Surrogate-model predictions

P6/mmm ScB2(0001) on P63/mmc Ru(10-11); ML-r2SCAN+rVV10; work of separation: 5.89 J/m²